Properties predicted by machine learning for real and hypothetical materials

* amorphous La58Ti42 oxynitride with 42% N: ML-r2SCAN+rVV10 (remark: a learned potential made the glass) Young's modulus 93 GPa
* amorphous Zr45Si46Nb9 oxynitride with 15% N: ML-r2SCAN+rVV10 (remark: a learned potential made the glass) Young's modulus 109 GPa